Estimates, from a fitted model

# ML-estimated C11 [GPa]; ML-estimated average volume per atom [Å³]; ML-estimated Debye temperature Θ_D [K]; ML-estimated thermal conductivity [W/(m K)]; ML-estimated modulus of rigidity [gigapascals]
Yb3B, 61 28 155 3.22 16.1
calcium dioxide, 199 12.2 556 5.5 56
CsPdCl3 (space group P63/mmc), 20.0 29 140 0.87 6.3
Li2GeCl6, 28.1 22 233 1.41 8.9
Li0.98IF0.02, 29.9 27 198 1.00 12.0
Nd0.6La0.4, 49.4 35 152 9.6 15.4
Ga3Sb2Cl19, 16.6 29 151 1.06 5.1
V0.48Cr0.52, 319 12.7 465 61 70
Nb2Mg3I16, 20.8 37 124 0.62 8.1
Mg0.97Mn0.03O2H2, 158 8.2 572 13.7 36.7
cubic Nb0.1Ti0.9 (space group Im-3m), 136 17.7 295 12.2 30.5
VPS4, 91 21 259 3.81 15.7
B2CLuPt2, 318 12.5 317 15.5 87
Na2SI6, 19.2 37 119 0.62 6.1
RbCoBr3, 29.7 30 141 0.86 7.4
Pd2Gd2O7, 310 12.0 436 5.3 86